Estimates for ideal, clean interfaces

[estimated r2SCAN+rVV10] cubic ScAl₃(111)/hexagonal BaAg₅(0001) stack: interface separation energy = 2.27 J m⁻²
[estimated r2SCAN+rVV10] Pnnm NiSb2(110) on Pm-3m Pd3Sn(110): interface separation energy = 2.65 J m⁻²
[estimated r2SCAN+rVV10] tetragonal TiAlN₂(110) [rock salt (100)]/cubic YSe(100) stack: interface separation energy = 0.84 J m⁻²
[estimated r2SCAN+rVV10] Pnma SrCaGe(001) on P-3m1 Hf2N2S(0001): interface separation energy = 1.03 J m⁻²
[estimated r2SCAN+rVV10] P212121 BaSiO3(001) on P63mc CdBr2(0001): interface separation energy = 0.26 J m⁻²
[estimated r2SCAN+rVV10] cubic CoSi(110)/rhombohedral RbHoO₂(0001) stack (remark: this method failed a lab check: work of separation): interface separation energy = 0.5 J m⁻²
[estimated r2SCAN+rVV10] Mn5Si3-type Y₅Si₃(101̄0)/cubic Yb(110) stack: interface separation energy = 1.73 J m⁻²
[estimated r2SCAN+rVV10] β′-TaRu(111)/tetragonal MgSiAs₂(001) stack (remark: this method failed a lab check: work of separation): interface separation energy = 3.53 J m⁻²
[estimated r2SCAN+rVV10] tetragonal CoSn₂(100)/rhombohedral CsICl₂(011̄2) stack (remark: this method failed a lab check: work of separation): interface separation energy = 0.32 J m⁻²
[estimated r2SCAN+rVV10] hexagonal Ru₂B₃(101̄2)/rhombohedral NaTmS₂(0001) stack (remark: this method failed a lab check: work of separation): interface separation energy = 1.18 J m⁻²
[estimated r2SCAN+rVV10] cubic LaAlO₃(100)/orthorhombic CaTiO₃(010) stack: interface separation energy = 2.89 J m⁻²
[estimated r2SCAN+rVV10] Cc Cu2SnS3(010) on Pm-3m KMgH3(110): interface separation energy = 1.12 J m⁻²
[estimated r2SCAN+rVV10] hexagonal Cr₂AlC(0001)/trigonal MgBe₂N₂(0001) stack (remark: this method failed a lab check: work of separation): interface separation energy = 3.88 J m⁻²
[estimated r2SCAN+rVV10] tetragonal MnPd(001)/cubic TmMg(110) stack: interface separation energy = 2.84 J m⁻²
[estimated r2SCAN+rVV10] P63/mmc Ta2GaC(0001) on Cmc21 ZrGeTe4(010) (remark: this method failed a lab check: work of separation): interface separation energy = 2.07 J m⁻²
[estimated r2SCAN+rVV10] fcc Al(111)/tetragonal TiGa₃(101) stack: interface separation energy = 2.41 J m⁻²